Estimates, from a fitted model

Columns: ML-estimated linear thermal expansion coefficient [10⁻⁶ K⁻¹]; ML-estimated formation enthalpy per atom [eV/atom]
IrK₄O₄, 24 -1.44
Cmcm Ti₀.₈₄Nb₀.₁₆, 9 -0.01
MnFeV2O8, 5.6 -2.16
Sr2LaNbO6, 9 -3.34
Fe₃CaAs₃O₁₃, 6.9 -1.80
P₈Pd₃WO₂₆, 13 -2.09
PtSr₂S₃, 13 -1.67
RuInZr₂, 10 -0.52
Fm-3m Sr₀.₈₅Mn₀.₁₅O, 13 -2.90
I4/mmm H₄Br₂O, 36 -0.77
As3N5, 16 0.38
P6₃mc Cd₀.₉₅Hg₀.₀₅Te, 4.9 -0.49
MoPrO₄, 9 -2.84
C₂OOs₂, 4.5 -0.15
YbPd2, 14 -0.84
CuYb₄Ge₅O₁₇, 6.6 -2.62
RbHg, 49 -0.24
BaF, 24 -3.05
KCl0.9Br0.1, 39 -2.25
Mg4Sn5Te6S8, 11 -0.73
P3m1 Mo₃GdKO₈, 10 -2.46
Gd2CdO4, 8 -3.07
FeZn₂H₆, 22 -0.03
Si₃HgBr₁₃, 32 -0.91
O3F, 42 -0.01
Ni₀.₅Co₀.₅Cr₂O₄, 8 -2.10
CoBaSb, 15 -0.58
GePd₂, 17 -0.55
R-3 CrGa₃O₆, 7.8 -2.28
C2/m NbLaCa₂O₆, 10 -3.38
Ti₀.₂Ce₀.₈O₂, 10 -3.67
Cu₅Si₃, 16 -0.06